A fitted model's guesses:

1. cubic ScMg intermetallic in Pm-3m, cubic, (110) face: ML-RPBE adsorption energy of O by RPBE -3.14 eV
2. orthorhombic yttrium zirconium nitride YZr4N6(001) in Cmcm, orthorhombic: ML-r2SCAN adsorption energy of F by r2SCAN -2.73 eV